Estimates, from a fitted model

# ML-estimated characteristic Debye temperature [K]
NbNi₃Se₄ = 227
Ca2Ni6Sb5 = 283
CaLaSi = 279
CsO₁.₈₄Te₀.₀₃ = 137
Ni₀.₂₅Zn₀.₇₅H₂O₂ = 439
AlGa₄AgSe₈ = 233
molybdenum monoarsenide = 440
GdAs₂Co = 301
SrCu0.25Cd0.75P2O7 = 429
CsSnCl₀.₄Br₂.₆ = 138
Be₁₃La₀.₉₅Y₀.₀₅ = 903
HfTaNbN₃ = 537
PrPt13 = 235
Nb₁.₂₃Mn₁.₇₇ = 397
NbRuSn = 290
P6₃/mmc CsRu₂ = 138